Neural-network predictions for known or invented materials

| Crystal | Symmetry | System | Functional | Remark | ε(-/0) − E<sub>v</sub> [eV] |
|---|---|---|---|---|---|
| Cd<sub>3</sub>BeTe<sub>4</sub> | I-42m, #121 | substitutional Li on the Be site (LiBe) | ML-r²SCAN+rVV10 with HSE06 band edges | further charges may be stable | 0.07 |